Neural-network predictions (not simulated directly)

formula, symmetry, case, theory, remark, result
SrNaScTeS2, Cmcm, -, ML-r²SCAN, -, average electron effective mass 0.9 m₀
FeCd2GeF8, #2, -, ML-r²SCAN, -, G 22 GPa
KBaScWO6, #216, "Cl replacing O (ClO), growth conditions most conducive to defect formation", ML-r2SCAN with HSE06 band edges, further charges may be stable, ΔH_f (E_F = E_VBM + E_g/2) 1.2 eV
amorphous Se0.59Te0.23Ge0.18, -, -, ML-r2SCAN with HSE06's shift, a learned potential made the glass; this method failed a lab check, predicted optical band gap E_g from the Tauc plot 1.3 eV
BaGeTeO6, #188, S replacing O (SO), ML-DD-RSH-CAM, further charges may be stable, charge-state transition level (0/-) referenced to the VBM 6.1 eV
amorphous Ta0.68Ti0.22Nb0.1O2.39, -, -, ML-r2SCAN+rVV10, a learned potential made the glass, elastic modulus (E) 94 GPa
Sc13TaSn7Se7, #146, -, ML-HSE, -, predicted VBM–CBM gap 0.0 eV
interface of InP with In0.4375Al0.5625As0.5Sb0.5 grown on AlP0.1875Sb0.8125(001), -, -, ML-HSE06 with spin–orbit coupling, this method failed a lab check, ΔE_v (first layer relative to the second layer) -0.5 eV
interface between Ag(001) and Sc-terminated aluminium diboride-structured ScB2(0001), -, -, ML-r2SCAN+rVV10, this method failed a lab check, work of separation 2.8 J m-2
interface of In0.125Ga0.875As with Al0.9375Ga0.0625As grown on In0.5Ga0.5P(001), -, -, ML-HSE06 with spin–orbit coupling, this method failed a lab check, ΔE_v (first layer relative to the second layer) 0.6 eV
Cs2TlTiCl6, #225, -, ML-r2SCAN+U+rVV10, -, valence-band hole effective mass 6 m₀
Cu3Al(001)/4H SiC(10-10) interface, -, -, ML-r2SCAN+rVV10, this method failed a lab check, work of separation 2.8 J m-2
SrCaS2, #141, Ge replacing Sr (GeSr), ML-r2SCAN with HSE06 band edges, further charges may be stable, charge-state transition level (0/-) referenced to the VBM 3.1 eV
CdS(10-10) with a TaPt2 overlayer, -, -, ML-r²SCAN, -, interfacial energy per unit area (γ_int) 1.3 J m-2
SrBiO2Br, #63, "Ga replacing Sr (GaSr), growth conditions most conducive to defect formation", ML-r2SCAN with HSE06 band edges, further charges may be stable, ΔH_f (E_F = E_VBM + E_g/2) 1.6 eV
LiZnGa2, #225, -, ML-GGA-PBEsol, -, electron-phonon resistivity at 300 K 8 μΩ·cm